Machine-learning estimates for possibly hypothetical materials (not first-principles results).

Formula, Method, Remark, Conduction band discontinuity ΔEc (positive if higher in the second layer) [eV]
BaHf0.75Ti0.25O3/BaZr0.5Sn0.5O3 heterostructure on LaInO3(001), an ML model of a dielectric-dependent hybrid with spin–orbit coupling, this method failed a lab check, 1.9
β-Al1.25In0.25Ga0.5O3/β-Al1.25In0.5Ga0.25O3 heterostructure on β-Al0.5In0.5GaO3(−201), an ML model of a dielectric-dependent hybrid with spin–orbit coupling, this method failed a lab check, 0.0
BaHf0.5Ge0.5O3/Ca0.5Ba0.5Sn0.5Ti0.5O3 heterostructure on Ba0.5Pb0.5Sn0.5Ti0.5O3(001), an ML model of a dielectric-dependent hybrid with spin–orbit coupling, this method failed a lab check, -1.5
BaHf0.75Ti0.25O3/BaSnO3 heterostructure on YInO3(001), an ML model of a dielectric-dependent hybrid with spin–orbit coupling, this method failed a lab check, -1.4
Ba0.5Pb0.5ZrO3/SrHf0.5Sn0.5O3 heterostructure on KTa0.25Nb0.75O3(001), an ML model of a dielectric-dependent hybrid with spin–orbit coupling, this method failed a lab check, 1.7
PbTiO3/LaGa0.25Y0.75O3 heterostructure on NdScO3(001), an ML model of a dielectric-dependent hybrid with spin–orbit coupling, this method failed a lab check, 3.1
KTa0.25Nb0.75O3/LaAl0.75Sc0.25O3 heterostructure on SrTiO3(001), an ML model of a dielectric-dependent hybrid with spin–orbit coupling, this method failed a lab check, 3.1
β-Ga2O3/β-Al1.5Ga0.5O3 on β-Al0.25In0.25Ga1.5O3(010), an ML model of a dielectric-dependent hybrid with spin–orbit coupling, this method failed a lab check, 1.4
KNbO3/AgNbO3 heterostructure on LSAT(001), an ML model of a dielectric-dependent hybrid with spin–orbit coupling, this method failed a lab check, 0.1
SrSn0.75Ti0.25O3/Ba0.5Pb0.5SnO3 heterostructure on LaAl0.75Ga0.25O3(001), an ML model of a dielectric-dependent hybrid with spin–orbit coupling, this method failed a lab check, -1.6
SrHfO3/LaScO3 on BaZrO3(001), an ML model of a dielectric-dependent hybrid with spin–orbit coupling, this method failed a lab check, 0.1
KTa0.5Sb0.5O3/LaScO3 heterostructure on BaTiO3(001), an ML model of a dielectric-dependent hybrid with spin–orbit coupling, this method failed a lab check, 1.7